Within ML-HSE06 with spin–orbit coupling, the InAs/InP₁₋ₓSbₓ (x = 0.3125) heterojunction (substrate: GaSb(001)) is found to have a predicted band gap of the first layer of 0.26 eV. Within ML-DFT (r2SCAN), Zr₄In₈Ni₃Pt (P6/mmm) is found to have a 700–1350 nm absorption cross section per volume of a sphere in water in the small-particle limit of 4.4 μm²/μm³.